* MgAg₆In₅ (R3̄m): ML-r2SCAN meta-GGA predicted Eg 0.00 eV
* ZnAl₂O₄ (110) [Fd3̄m] on BaSnO₃ (100) [Pm3̄m]: ML-r2SCAN+rVV10 with HSE06 band edges VBO (film relative to the substrate) -0.43 eV
* Pt₃Sn/diamond (110) interface: ML-r2SCAN with HSE06 band edges (remark: this method failed a lab check) Schottky barrier to the conduction band 4.08 eV
* Al8SbP7 (F-43m), Al migration by the interstitial mechanism, charge: 3, path: the easiest: ML-r2SCAN on a learned potential's paths activation barrier for hopping 1.28 eV
* Y₂Al₂₀Cu₃W₁₅ (P6̄c2), (101̄2) surface plane: ML-RPBE E_ads(H) from RPBE -0.73 eV
* LuNiSb (110) [F4̄3m] on CdCl₂ (0001) [R3̄m]: ML-r2SCAN+rVV10 with HSE06 band edges VBO (film relative to the substrate) 4.61 eV
* Sn4Ge2P9 (P-3m1): ML-r2SCAN+rVV10 predicted Eg 0.00 eV
* Ba4SrBe4PN5 (P21/c): ML-r2SCAN+rVV10 hole effective mass mp* 1.50 m₀
* YAu/CdTe (110) interface: ML-r2SCAN with HSE06 band edges (remark: this method failed a lab check) Schottky barrier to the conduction band -0.10 eV
* Nb₃Se₄ (101̄0) [P6₃/m] on top of SrNb₂O₆ (101) [P2₁/c]: ML-r2SCAN+rVV10 with HSE06 band edges (remark: this method failed a lab check) Schottky barrier to the conduction band 0.35 eV
* a-Te-Sb-Ga-Si (12 at.% Sb, 8 at.% Ga and 7 at.% Si, balance Te): ML-r2SCAN+D3 (remark: a learned potential made the glass) predicted bandgap energy with band tails omitted 0.99 eV
* LiNiZn6 (Amm2): ML-r2SCAN meta-GGA bulk modulus B0 98 GPa
* Y₇ZrMo₄N₁₆ (P1̄): ML-r2SCAN, quasi-harmonic to first order direction-averaged linear expansion coefficient αL(300 K) computed with the r2SCAN functional 6.1 10⁻⁶/K
* spherocobaltite (CoCO₃), substitutional tin on the oxygen site: ML-r2SCAN with HSE06 band edges (remark: further charges may be stable) (+/0) charge transition level above the VBM 2.24 eV
* Co5Ni3 (Pm-3m): ML-r2SCAN meta-GGA Drude plasma energy ħΩ_p 6.94 eV
* Al2AsSb (P-4m2), Sb vacancy, in the growth that favours it most: ML-r2SCAN with HSE06 band edges (remark: further charges may be stable) defect formation energy at mid-gap 2.80 eV